Machine-learning estimates, not calculations

Compound	Theory	Remark	Work of separation [J/m²]
I-4 Ni3P(110) grown on Cmcm BaPd(010)	ML-r²SCAN+rVV10	-	1.5
Fd-3m LaPt2(110) grown on P4/nmm CaHCl(001)	ML-r²SCAN+rVV10	this method failed a lab check: work of separation	0.5